Calculated results with some random noise added

Formula; Symmetry; System; Functional; Remark; Result
HfO2; Pca21; N_O-V_O pair; approximate HSE06; "N_O–v_O(+5) may not be converged; a level of N_O–v_O may be missing"; E_C − ε(+5/+3) 5.12 eV
4H-SiC; -; nearest-neighbor pair of a V_Si vacancy and Mg substituting for Si; approximate HSE06; "Mg_Si–v_Si(-3) can rearrange into a lower defect; Mg_Si–v_Si(-4) may not be converged; Mg_Si–v_Si can rearrange into a lower defect"; -3/-4 transition level relative to the CBM (downward) -0.08 eV